Machine-learning estimates, not calculations

Calculations on Cr₅B₃(001)/LaRu₂(100) with estimated r²SCAN+rVV10 yield a work of separation W_sep of 4.7 J/m2.